We used a machine-learned model to estimate what the named method would give for every value below; these are not calculations or measurements. Some random noise has been added.

For Se on O's site next to interstitial Cr in theta-Al2O3 (C2/m), the ML-predicted hybrid DFT (HSE06) E_b (positive means attraction) for neutral defects is 0.43 eV.
The ML-predicted hybrid DFT (HSE06) data give the complex binding energy for neutral defects (positive = bound) for Re on B's site next to interstitial H in h-BN (P63/mmc) as 2.0 eV.
In the ML-predicted DFT (r2SCAN) description of an interstitial Fe atom at the interface that Si (110) forms with RhSi (remark: an idealized interface), the best-site segregation energy is -1.7 eV.
Entry for one Ag atom in an interstitial position at the junction of Hf3Si2 (U3Si2 type) and Si (111) (remark: an idealized interface): ML-predicted DFT (r2SCAN) dopant segregation energy (positive if the dopant prefers the semiconductor interior to every interface site) = about -1.9 eV.
We report the ML-predicted DFT (r2SCAN) segregation energy (energy change on moving the dopant from inside the semiconductor to its most stable interface site) for the Ru interstitial in the interfacial region of PdGe/Ge (111) (remark: an idealized interface) as about -2.7 eV.
Next is Cr (110) deposited over an amount of H equivalent to 0.17 ML on MgO (001) (rock salt structure) (remark: this method failed a lab check: a work of adhesion's change between two substrates), where ML-predicted r²SCAN+rVV10 puts the work of separation (relaxed separated slabs minus the joined interface, per unit area, with the impurity on its preferred side) at 0.79 J m⁻².
Within the ML-predicted hybrid DFT (HSE06) approximation, the capture energy (drop in energy on adding one neutral interstitial to the neutral cluster) for diamond cubic Si (Fd-3m) containing the S interstitial attached to the vacancy-dopant cluster N4V takes the value about 1.7 eV.
With exchange and correlation described by ML-predicted hybrid DFT (HSE06), the binding energy E_b (isolated defects minus complex) for neutral defects for As_Ge-Pt_Ge in Ge is 1.4 eV.
Property: dopant segregation energy; system: the N_Ge substitutional defect at the junction of IrGe and Ge (110) (remark: an idealized interface); ML-predicted DFT (r2SCAN) value: about -0.76 eV.
If ML-predicted DFT (r2SCAN) is used for W (110) in contact with ZrO2 (110) (polar orthorhombic hafnia structure) across an interface containing 12.8 atoms/nm² of F (remark: not checked against measurements), the resulting impurity-modified work of separation is 0.96 J m⁻².
In ML-predicted hybrid DFT (HSE06), the pair binding energy (positive means attraction) for neutral pair from neutral constituents associated with a vacancy of Si next to Co on Ge's site in zinc-blende SiGe (F-43m, an ordered alloy) is 1.5 eV.
For a-In0.9P0.1O1.6 on Si (001) with Se on a host lattice site at the interface (remark: an idealized interface; a learned potential made the glass), the ML-predicted DFT (r2SCAN) segregation energy is about -1.6 eV.
Applied to the Au-Au pair (Au_Si–Au_i) in diamond cubic elemental silicon, ML-predicted hybrid DFT (HSE06) gives the binding energy (neutral pair from neutral constituents, isolated defects minus complex) as about 1.3 eV.
With exchange and correlation described by ML-predicted hybrid DFT (HSE06), the E_bind (energy released on pairing) for neutral defects for the complex formed by a boron vacancy and a bromine dopant on an arsenic site in cubic BAs (F4̄3m) is about 3.1 eV.
We report the ML-predicted hybrid DFT (HSE06) E<sub>bind</sub> for neutral pair from neutral constituents (positive if bound) for F on O's site next to S on O's site in α-quartz SiO2 (P3221) as about 0.0 eV.
The table lists the ML-predicted DFT (r2SCAN) segregation energy per atom (most stable interface position minus a position inside the semiconductor) for one Na atom in an interstitial position at the junction of PdGa5 (relaxed from COD 1522867) and Si (110) (remark: an idealized interface) as about -1.8 eV.
